Approximate values from a learned model (not simulated directly).

At the ML-r²SCAN+rVV10 with HSE06 band edges level, a substitutional Sn impurity at the Bi site in cubic antiperovskite Sr₃BiN (growth conditions most conducive to defect formation) (remark: further charges may be stable) shows a formation energy with Fermi level in mid gap of 0.29 eV.
At the ML model of the study of a defect (r²SCAN, against HSE06's band edges) level, In on Ca's site in Ca3GeO (Pnma) (remark: further charges may be stable) shows a defect's formation energy in mid-gap, under the growth that favours it of 1.38 eV.
At the ML-r²SCAN with HSE06 band edges level, a substitutional H impurity at the O site in ordered SrZr₀.₈Ti₀.₂O₃ (Cm, #8) (growth conditions most conducive to defect formation) (remark: further charges may be stable) shows a formation energy with Fermi level in mid gap of -0.51 eV.
At the ML-r²SCAN+rVV10 with HSE06 band edges level, O on P's site in AsP2 (Pbam) (in the growth that favours it most) (remark: further charges may be stable) shows a formation energy with Fermi level in mid gap of 1.85 eV.
According to ML-r²SCAN with HSE06 band edges, a substitutional Cl impurity at the O site in strontium stannate (I4/mcm, #140) (growth conditions most conducive to defect formation) (remark: further charges may be stable) has a formation energy with Fermi level in mid gap of 1.57 eV.
At the ML-r²SCAN with HSE06 band edges level, a substitutional Cr impurity at the Ga site in CdGa₄As₄Se (R3m, #160) (growth conditions most conducive to defect formation) (remark: further charges may be stable) shows a formation energy with Fermi level in mid gap of 1.25 eV.
At the ML-r²SCAN with HSE06 band edges level, a Se antisite on the Mg site in Ba₂MgSeO₆ (I4/m, #87) (growth conditions most conducive to defect formation) (remark: further charges may be stable) shows a formation energy with Fermi level in mid gap of 0.94 eV.
At the ML-r²SCAN with HSE06 band edges level, a substitutional Ir impurity at the Ti site in Pb₃GeTi₂O₉ (Pmm2, #25) (growth conditions most conducive to defect formation) (remark: further charges may be stable) shows a formation energy with Fermi level in mid gap of 0.69 eV.
At the ML-r²SCAN+rVV10 with HSE06 band edges level, a substitutional P impurity at the Si site in silicon disulfide (Ibam, #72) (growth conditions most conducive to defect formation) (remark: further charges may be stable) shows a formation energy with Fermi level in mid gap of 1.13 eV.
At the ML-r²SCAN+rVV10 with HSE06 band edges level, V on W's site in WS2 (R3m) (in the growth that favours it most) (remark: further charges may be stable) shows a formation energy with Fermi level in mid gap of -0.52 eV.
According to ML-r²SCAN with HSE06 band edges, an Y antisite on the Sr site in strontium yttrium tantalate (P2₁/c, #14) (growth conditions most conducive to defect formation) (remark: further charges may be stable) has a formation energy with Fermi level in mid gap of -0.92 eV.
At the ML model of the study of a defect (r²SCAN, against HSE06's band edges) level, As on O's site in Ag2ZnSiO4 (Pc) (remark: further charges may be stable) shows a defect's formation energy in mid-gap, under the growth that favours it of 4.45 eV.